# A fitted model's guesses for real and hypothetical materials

[ML-r²SCAN+rVV10] Hg(PF6)Cl (C2): longitudinal sound velocity = 2.91 km s⁻¹
[ML-r²SCAN+rVV10 shifted to the HSE06 gap] cesium potassium tungsten selenide (CsKWSe4) (P21/m): zero-frequency electronic birefringence Δn(0) = 0.055
[ML-r2SCAN meta-GGA] Ca3MgGa4Sn6Pt17Rh3 (P1): electrical resistivity times electron mean free path (ρ·λ) for transport along the best axis = 18.6 ×10⁻¹⁶ Ω m²
[ML-r2SCAN meta-GGA] SrNi3Sn2 intermetallic (R32): ε2^inter(1.25 eV) = 23.8
[ML-r²SCAN+rVV10 shifted to the HSE06 gap] cesium telluride (Cs2Te) (P63/mmc): refractive index along the c axis at 589 nm = 2.30
[ML-r²SCAN+U] SmNi(SeO3)2Cl (P-1), at 300 K: median group velocity of heat-carrying phonons = 2.25 km s⁻¹
[ML-r2SCAN meta-GGA] Zr3Pd2Zn3 (P-62m): electronic density of states at the Fermi level N(EF) = 0.75 per eV per atom
[ML-r²SCAN shifted to the HSE06 gap] MoSO (F-43m): n(0) = 3.32